Estimates, from a fitted model

For each compound: ML-estimated static dielectric constant; ML-estimated band gap E_g [eV]; ML-estimated enthalpy of formation [eV atom⁻¹]; ML-estimated atomic volume Ω [Å³]
Sr3Zn0.96Ni0.04Nb2O9: 43 3.73 -3.04 12.81
Si2As2O: 10 2.00 -0.84 20.2
CsRu(SO4)2: 6.3 2.15 -1.60 15.06
SrNiS2: 17 0.53 -1.36 20.1
SrAl1.98Sm2Bi0.02O7: 18 5.37 -3.61 11.56
P3Se2NO11: 7.6 4.60 -1.60 13.40
orthorhombic MgAgAsO4 (space group Cmcm, no. 63): 9 3.45 -1.76 12.35
Ta4TiZnNiO14: 29 3.25 -2.80 11.44
Na2SiTeO6: 9 4.47 -2.13 11.59
Ba2Ho2SnP2O12: 12 4.99 -3.18 14.10
Ba2CoIn2Si2O10: 11 2.85 -2.66 13.63
ZnEuGeO4(OH): 12 3.57 -2.26 11.43
SrTa2Re6Bi2O30: 23 2.93 -1.95 15.73
LiNb2PO8: 18 3.87 -2.74 12.08
Ca3Cu2Si2C3O15: 7.9 3.39 -2.35 11.70
Ba3LaV3O12: 12 3.38 -3.09 15.88
NdAgSe2: 18 1.65 -1.40 25.1
trigonal Ba3Ta2CuTe9 (space group P-3m1, no. 164): 20 0.50 -1.02 32.7
LaTaTiSe6: 38 0.32 -1.33 24.3
CsBr0.8Cl0.2: 6.6 7.09 -2.14 39.2
orthorhombic TaPr2YO7 (space group Cmcm, no. 63): 26 4.25 -3.67 14.03
Be0.4Mg0.6O: 9 8.22 -3.11 8.58
Na2FeCl4: 6.4 3.31 -1.72 22.5
YbTiNbO6: 27 3.85 -3.36 11.75
Nd0.03Pr2.97WO6Cl3: 18 3.49 -3.09 15.63
CaAl3.96Fe0.04O7: 9 6.16 -3.47 12.49
TiHo2NiO6: 22 2.54 -3.21 11.31
Mg2PbF6: 10 6.88 -3.30 13.23
Ca2Ga3SnH9O13: 10 4.83 -1.82 9.70
orthorhombic InFeSe3 (space group Pnma, no. 62): 16 0.89 -0.50 23.6
Ba1.8Sr0.2YbNbCe0.018O6.04: 35 3.88 -3.46 14.72
CaO8Si2Sr3: 12 6.80 -3.41 13.63